CaMgTiSiO6 (space group #2) by ML-DFT (r2SCAN) → electron effective mass m* 7.0 m0
CsNa2BO3 (space group Pmmn) by ML-DFT (r2SCAN) → electron effective mass m* 0.47 m0
CsTl2GaF6 (space group #82) by ML-DFT (r2SCAN) → electron effective mass m* 0.92 m0
LiTlCu2F8 (space group #97) by ML-DFT (r2SCAN) → electron effective mass m* 3.7 m0
CaTi6Cu4Ni2O18 (space group #1) by ML-r2SCAN+U → electron effective mass m* 9.9 m0
Na3CuI4 (space group #59) by ML-DFT (r2SCAN) → electron effective mass m* 0.31 m0
Ba7Pt(LaO3)6 (space group #148) by ML-DFT (r2SCAN) → electron effective mass m* 6.3 m0
H30C30N5Cl3O8 (space group #14) by ML-r2SCAN+rVV10 → electron effective mass m* 13.2 m0
SrCaCuF6 (space group #15) by ML-r2SCAN+U → electron effective mass m* 48 m0
C2OF6 (space group C2) by ML-DFT (r2SCAN) → electron effective mass m* 1.88 m0
ZrZn(CN)6 (space group #194) by ML-DFT (r2SCAN) → electron effective mass m* 1.59 m0
NaTaWS4 (space group Pmmn) by ML-DFT (r2SCAN) → electron effective mass m* 0.68 m0
KGaSb2 (space group P42/mnm) by ML-r2SCAN+rVV10 → electron effective mass m* 0.29 m0
Li2TlMo3F12 (space group #12) by ML-r2SCAN+U → electron effective mass m* 1.67 m0
AgNbO3 (space group Cmcm) by ML-HSE06 with spin-orbit coupling where it matters, over all directions → electron effective mass m* 0.49 m0
ZnInGeS2O2 (space group #5) by ML-DFT (r2SCAN) → electron effective mass m* 0.67 m0
La2ErS3F3 (space group #8) by ML-DFT (r2SCAN) → electron effective mass m* 0.58 m0
C15H15Cl3OS (space group #3) by ML-r2SCAN+rVV10 → electron effective mass m* 6.4 m0
C5H4 (space group #1) by ML-DFT (r2SCAN) → electron effective mass m* 2.76 m0
Tl2CaF8 (space group C2/m) by ML-DFT (r2SCAN) → electron effective mass m* 0.59 m0
Zn3Sb4HCl27 (space group #12) by ML-r2SCAN+rVV10 → electron effective mass m* 1.85 m0
C10F16Br2N4O8 (space group #2) by ML-r2SCAN+rVV10 → electron effective mass m* 13.2 m0
C26H24P6O8 (space group #2) by ML-r2SCAN+rVV10 → electron effective mass m* 5.7 m0
SrScPaO6 (space group #163) by ML-DFT (r2SCAN) → electron effective mass m* 19.4 m0